Estimates, from a fitted model

ML-estimated highest optical phonon frequency [cm⁻¹]:
NiNb₃Te₆: 259
Ca₂SiS₄: 536
Re₄TmSb₁₂: 231
Ir0.7Co0.3O2: 766
Cd₃Te₂S: 270
ZrSb₃ (P2₁/m): 206
InAs₀.₉₂P₀.₀₈: 283
Rb2P3O8: 1253
HoNaCl₄: 269
Ga₂NiTe₄: 247
CrCaBa₂O₆: 811
Ag2SbF7: 612
Ir₀.₃Sn₀.₇O₂: 769
VNa₃Se₄: 347
Cr₆C₅: 737
CdTe₀.₇₄Se₀.₂₆: 173
La₃Yb₆H₁₉: 1273
SnFeS: 348
Hf₃Ba₅F₂₂: 567
Tl₀.₄₉Ag₀.₀₁SiPb₁.₇₅S₄: 593
Zn₃O₁₀Se₃ (C2/m): 847
CrSiS3: 636
Pt₃Cs₂: 220
Sm2Fe2PtS8: 376